Compound	Space group	System	Theory	Remark	Result
K₀.₅Na₀.₅Ta₀.₇₅Nb₀.₂₅O₃/LaScO₃ heterostructure on SrSn₀.₂₅Ti₀.₇₅O₃(001)	-	-	an ML model of a dielectric-dependent hybrid + spin-orbit coupling	this method failed a lab check	electron barrier from K₀.₅Na₀.₅Ta₀.₇₅Nb₀.₂₅O₃ into LaScO₃ 2.8 eV
ruthenium metal	P6₃/mmc	Ag at infinite dilution	ML-DFT-r2SCAN	-	impurity solution energy relative to its pure element 2.0 eV